compound  space group  theory  bare intraband plasma frequency ħω_p [eV]
SrGa2Si2  Pmn21  ML-r2SCAN  2.60
La$_{2}$Ag$_{3}$Pt$_{2}$  P$\bar{6}$2m  ML-r2SCAN  3.61
Sc2Rh5SnB2  P4/mbm  ML-r2SCAN  2.98
Tm3Pt2Ga9  Immm  ML-r2SCAN  3.78
Mg$_{5}$Zn$_{2}$Cu$_{4}$Au$_{8}$  P4/mmm  ML-r2SCAN  7.90
NbAg$_{2}$Ni$_{8}$  C2/m  ML-r2SCAN  2.92
La5Pd2Ge  I4/mcm  ML-r2SCAN  2.08
LaSc$_{2}$Au$_{4}$In  R$\bar{3}$m  ML-r2SCAN  2.96
Pt$_{2}$Zn$_{2}$Sb  I4/mmm  ML-r2SCAN  6.31
Sr$_{5}$PtAg$_{2}$  Pbam  ML-r2SCAN  2.40
LaNi3Al  Cmcm  ML-r2SCAN  3.18
MgAg$_{7}$Al$_{2}$Pd$_{2}$  I$\bar{4}$m2  ML-r2SCAN  6.68